| formula | space group | method | remark | ω_max(Γ) [cm⁻¹] |
|---|---|---|---|---|
| Cu₂Pb₅S₈Sr₂ | No. 2 | ML-r2SCAN meta-GGA | without LO-TO splitting | 272 |
| LaSi₂V₂ | No. 139 | ML-r2SCAN meta-GGA | without LO-TO splitting | 361 |
| CrGeSe₃ | No. 148 | ML-r2SCAN+rVV10 | without LO-TO splitting | 340 |
| CrO₆SbSr₂ | No. 1 | ML-r2SCAN+U | without LO-TO splitting | 767 |
| ZnF2 | Ibam | ML-r2SCAN+rVV10 | without LO-TO splitting | 525 |
| MnO₆TeTl₂ | No. 163 | ML-r2SCAN+U | without LO-TO splitting | 684 |
| Fe₈MnO₁₆Zn₃ | No. 115 | ML-r2SCAN+U | without LO-TO splitting | 659 |
| AsLiRb₂Se₄ | No. 2 | ML-r2SCAN+rVV10 | without LO-TO splitting | 372 |
| Ho₃Mn₂S₄Se₁₂Sn₆Y | No. 5 | ML-r2SCAN meta-GGA | without LO-TO splitting | 269 |
| BiLaO₆Ta | No. 149 | ML-PBE0 | without LO-TO splitting | 689 |
| AsCo₂CsO₆ | No. 146 | ML-r2SCAN+U | without LO-TO splitting | 714 |
| ordered CuIn₀.₅Ga₀.₅Se₁.₅S₀.₅ | No. 1 | ML-r2SCAN meta-GGA | without LO-TO splitting | 315 |
| S₃SbSc | No. 62 | ML-r2SCANh | without LO-TO splitting | 363 |
| Ba₂Sb₃Sn₂ | No. 146 | ML-r2SCAN+rVV10 | without LO-TO splitting | 165 |
| Ca₃In₂O₆ | No. 160 | ML-r2SCAN meta-GGA | without LO-TO splitting | 624 |
| CaVSiO5 | C2/c | ML-r2SCAN+U | without LO-TO splitting | 977 |
| Ag₁₄Be₇O₃₆Pb₆SiZr₇ | No. 7 | ML-HSE06 hybrid DFT | without LO-TO splitting | 938 |
| IRb | No. 194 | ML-r2SCAN+rVV10 | without LO-TO splitting | 110 |
| Al₈Ca₃Gd₄Mg₉O₃₀ | No. 47 | ML-r2SCAN meta-GGA | without LO-TO splitting | 841 |
| Ca₂O₆ZnZr | No. 14 | ML-r2SCAN+U | without LO-TO splitting | 724 |
| Ag₂CoF₇La | No. 5 | ML-r2SCAN+U | without LO-TO splitting | 463 |
| Bi7GaV24O72 | C2 | ML-r2SCAN meta-GGA | without LO-TO splitting | 1056 |
| Cu₂Ir₂Y | No. 139 | ML-r2SCAN meta-GGA | without LO-TO splitting | 250 |
| Ag₃P | No. 62 | ML-r2SCAN meta-GGA | without LO-TO splitting | 298 |